Learned estimates of DFT results (not calculations):

With ML-r2SCAN+rVV10, we obtain for amorphous In63Zn28Ga9 oxide (remark: a learned potential made the glass) a density of 6.5 g/cm³.
Calculations on amorphous Ti49Al38Hf10Zr3 oxide with ML-r2SCAN+rVV10 (remark: a learned potential made the glass) yield a density of 4.4 g/cm³.
Calculations on melt-quenched amorphous molybdenum-titanium-tungsten-boron (36 at.% Mo, 18 at.% Ti, 3 at.% W and 43 at.% B) with ML-r2SCAN meta-GGA (remark: a learned potential made the glass) yield a density of 7.6 g/cm³.
With ML-r2SCAN+rVV10, we obtain for amorphous Zn82Sn18 oxide (remark: a learned potential made the glass) a density of 5.9 g/cm³.
Calculations on amorphous La41Sb22W22In15 oxide with ML-r2SCAN+rVV10 (remark: a learned potential made the glass) yield a density of 6.4 g/cm³.
Calculations on amorphous Ge65Mg35 oxide with ML-r2SCAN+rVV10 (remark: a learned potential made the glass) yield a density of 4.1 g/cm³.
With ML-r2SCAN+rVV10, we obtain for amorphous Ti84Ge11Te5 oxide (remark: a learned potential made the glass) a density of 4.0 g/cm³.
Calculations on melt-quenched amorphous Al23Si16.9B3.5O22.6N34 with ML-r2SCAN+rVV10 (remark: a learned potential made the glass) yield a density of 3.0 g/cm³.
With ML-r2SCAN+rVV10, we obtain for melt-quenched amorphous Ta21.2Pb13O65.9 (remark: a learned potential made the glass) a density of 8.0 g/cm³.
With ML-r2SCAN+rVV10, we obtain for melt-quenched amorphous Ge30.7B5O55.3N9 (remark: a learned potential made the glass) a density of 3.7 g/cm³.
Calculations on melt-quenched amorphous Si25Ti3.3P3Zr1.6O67.2 with ML-r2SCAN+rVV10 (remark: a learned potential made the glass) yield a density of 2.4 g/cm³.
Calculations on amorphous As10Se42Te48 with ML-r2SCAN+rVV10 (remark: a learned potential made the glass) yield a density of 5.1 g/cm³.